Machine-learning estimates, not calculations

{"compound": "sapphire (Al2O3)", "system": "Cl at an O site paired with interstitial O", "method": "surrogate HSE06", "remark": "shallow levels aren't counted", "+1/-1 thermodynamic level (from VBM) [eV]": 3.68}
{"compound": "BAs", "system": "Hf_B–V_B pair in the -4 charge state, zinc-blende", "method": "ML-estimated HSE06", "migration energy [eV]": 3.84}
{"compound": "wurtzite GaN", "space_group": "P63mc", "system": "Mn occupying one Ga site directly beside an extra Cl atom between lattice sites", "method": "surrogate HSE06", "binding energy (positive if they attract) (Fermi level at mid-gap) [eV]": 1.33}
{"compound": "monoclinic HfO2", "system": "In on Hf's site next to interstitial O", "method": "ML-predicted HSE06", "remark": "shallow levels aren't counted", "+2/+1 thermodynamic level below the CBM [eV]": 5.35}
{"compound": "3C-SiC", "system": "first-neighbour pair formed by one Fe atom in an interstitial position and the Mn_i defect", "method": "ML-predicted HSE06", "remark": "shallow levels aren't counted", "ε(+3/+2) above the valence band maximum [eV]": 0.49}
{"compound": "InGaZnO4", "space_group": "P2/m", "system": "substitutional Si on the In site and O at an interstitial site side by side, an ordered alloy", "method": "surrogate HSE06", "binding energy with pair and constituents neutral [eV]": 0.72}
{"compound": "monoclinic ZrO2", "space_group": "P21/c", "system": "interstitial Cl and one Ba atom in place of a host Zr atom side by side", "method": "estimated HSE06", "remark": "shallow levels aren't counted", "position of the -2/-3 level above the VBM [eV]": 3.94}
{"compound": "zinc-blende GaAs", "system": "Li-on-Ga substitution and an empty As lattice site side by side", "method": "ML-estimated HSE06", "binding energy at E_F = the valence band's top [eV]": 1.85}
{"compound": "diamond cubic Si", "space_group": "Fd-3m", "system": "complex of a Na interstitial and an O interstitial", "method": "surrogate HSE06", "pair binding energy at total charge +1 [eV]": 0.35}
{"compound": "α-quartz SiO2", "system": "nearest-neighbor pair of a Na_i interstitial and a vacant Si site", "method": "ML-predicted HSE06", "binding energy when E_F lies at mid-gap [eV]": 3.18}
{"compound": "hafnon, HfSiO4", "system": "single Al atom replacing Si as a nearest neighbour of a single Sc atom replacing Si", "method": "ML-predicted HSE06", "remark": "shallow levels aren't counted", "+2/+1 level, VBM-referenced [eV]": 0.12}
{"compound": "β-Ga2O3", "system": "interstitial Co atom, q = 0", "method": "surrogate HSE06", "energy barrier for diffusion (excluding formation) [eV]": 0.06}
{"compound": "rutile GeO2", "space_group": "P42/mnm", "system": "extra, interstitial Co atom beside a Cu atom occupying a Ge site", "method": "surrogate HSE06", "binding energy associated with Cu_Ge(-1) + Co_i(+2) → Cu_Ge–Co_i(+1) [eV]": 2.63}
{"compound": "B4 ZnO", "system": "F occupying one O site with the Be-on-Zn substitution as its nearest neighbour", "method": "estimated HSE06", "fixed-charge binding energy for Be_Zn(0) + F_O(+1) → Be_Zn–F_O(+1) [eV]": 0.21}
{"compound": "C", "space_group": "Fd-3m", "system": "O on C's site next to interstitial C", "method": "ML-estimated HSE06", "remark": "shallow levels aren't counted", "transition level above valence band (-1/-2) [eV]": 5.13}
{"compound": "HfZrO4", "space_group": "Pc", "system": "In_Zr-Fe_i pair, an ordered alloy", "method": "ML-HSE06", "remark": "shallow levels aren't counted", "(+2/+1) level measured from the valence band maximum [eV]": 2.09}